| crystal | symmetry | system | functional | remark | result |
|---|---|---|---|---|---|
| amorphous Si0.43Hf0.28Al0.29O0.95N0.61 | - | - | ML-r²SCAN+rVV10 | a learned potential made the glass | elastic modulus (E) 154 GPa |
| interface of AlxGa1−xAs (x = 0.875) with InP, coherently strained to (001)-oriented In0.375Al0.625As | - | - | ML-HSE06 + spin-orbit coupling | this method failed a lab check | E_c(InP) - E_c(Al0.875Ga0.125As) -0.37 eV |
| C8H18N2NiO6 | P2_1, monoclinic | - | ML-HSE06 hybrid DFT | - | estimated band gap 5.42 eV |
| HoNi10Si2 | P4/nmm, tetragonal | - | ML-r2SCAN meta-GGA | - | shear elastic modulus 84 GPa |
| HgZn3Se4 | Pmn2_1, orthorhombic | Fe replacing Zn (Fe_Zn), in the growth that favours it most | ML-r²SCAN+rVV10 with HSE06 band edges | further charges may be stable | defect formation energy E^f for a mid-gap Fermi level 0.23 eV |
| zinc indate | I-4, tetragonal | (110) face, from the bulk band edges | ML-r²SCAN+rVV10 | - | ionization potential 6.65 eV |
| amorphous Ta2O5-GeO2-TiO2 (molar ratio 28.2:55.1:16.7) | - | - | ML-r²SCAN+rVV10 | a learned potential made the glass | elastic modulus (E) 74 GPa |
| amorphous H52Si23N14O11 (mass density 1.978 g cm⁻³) | - | - | ML-r²SCAN+rVV10 | a learned potential made the glass | energy of formation ΔE_f -0.77 eV atom⁻¹ |